Estimates for ideal, clean interfaces

Pmn21 WTe2(001) on P63/mmc RhTe(10-10) | ML-estimated r2SCAN+rVV10 | interface separation energy: 0.3 J/m²